Estimates, from a fitted model

Lab notebook, p. 12: Ag2CsF3, ML-estimated total thermal conductivity = 0.80 W/(m K)
ML-estimated thermal conductivity of Mn3Ge2Te6 at 300 K: 0.0148 W/(cm K)
Per our discussion, Ag2Mo0.1W1.9O7 has an ML-estimated thermal conductivity k of 2.11 W m⁻¹ K⁻¹.
Meanwhile, the ML-estimated thermal conductivity k of CuKS is 0.64 W/mK.
pretty sure the ML-estimated thermal conductivity of ClF4NO2 is 0.73 W/m·K
In ZnMg2Hf3F18 the ML-estimated total thermal conductivity is 2.92 W m⁻¹ K⁻¹ at room temperature.
In MnKO2 (Pna2_1), ML-estimated total thermal conductivity is 3.2 W/(m K).
The material of interest, Ag2Tl3LaTe4, has an ML-estimated thermal conductivity k of 0.34 W/(m K).